Surrogate-model predictions

NdGa2(10-11) [P6/mmm]/BaPdS2(110) [Cmcm] junction by estimated r2SCAN+rVV10 (remark: this method failed a lab check: work of separation) -> interfacial work of separation 1.45 J m-2
RuTe2(100) [Pa-3]/AgI(100) [F-43m] junction by estimated r2SCAN+rVV10 -> interfacial work of separation 0.8 J m-2
CoSi(100) [P2_13]/ZrB2(10-11) [P6/mmm] junction by estimated r2SCAN+rVV10 -> interfacial work of separation 3.35 J m-2
SrAg5(0001) [P6/mmm]/MgAl2O4(111) [Fd-3m] junction by estimated r2SCAN+rVV10 (remark: this method failed a lab check: work of separation) -> interfacial work of separation 2.29 J m-2
Ni(001) on Mo2C(111) (ζ-Fe2N structure) by estimated r2SCAN+rVV10 (remark: this method has passed no lab check, and failed one on pairs that react) -> interfacial work of separation 3.91 J m-2
TlBr(110) [Pm-3m]/TiS3(10-1) [P2_1/m] junction by estimated r2SCAN+rVV10 -> interfacial work of separation 0.37 J m-2
TaMoN(001) [P4/nmm]/Rb2HgO2(001) [I4/mmm] junction by estimated r2SCAN+rVV10 (remark: this method failed a lab check: work of separation) -> interfacial work of separation 0.34 J m-2
Co2AlSi2(11-20) [P-3m1]/Pt2Ge(10-10) [P-62m] junction by estimated r2SCAN+rVV10 -> interfacial work of separation 3.53 J m-2
LaGa2(0001) [P6/mmm]/DyH2(110) [Fm-3m] junction by estimated r2SCAN+rVV10 -> interfacial work of separation 1.61 J m-2
PtGe2(010) [Pnnm]/Ga2Te5(121) [I4/m] junction by estimated r2SCAN+rVV10 (remark: this method failed a lab check: work of separation) -> interfacial work of separation 1.19 J m-2
Ru(0001) [P6_3/mmc]/Nb5Se4(110) [I4/m] junction by estimated r2SCAN+rVV10 -> interfacial work of separation 2.61 J m-2
V5Si3(100) [I4/mcm]/Co2Si(001) [Pnma] junction by estimated r2SCAN+rVV10 -> interfacial work of separation 4.63 J m-2
TiAl3(101) [I4/mmm]/CrB4(001) [Pnnm] junction by estimated r2SCAN+rVV10 -> interfacial work of separation 4.36 J m-2
Ir(001)–layered boron nitride-structured BN(0001) interface by estimated r2SCAN+rVV10 (remark: this method failed its lab check) -> interfacial work of separation 0.57 J m-2
NbGa3(001) [I4/mmm]/AuZn(110) [Pm-3m] junction by estimated r2SCAN+rVV10 -> interfacial work of separation 2.44 J m-2
NbSi2(0001) [P6_222]/Sc5Ge3(0001) [P6_3/mcm] junction by estimated r2SCAN+rVV10 -> interfacial work of separation 3.02 J m-2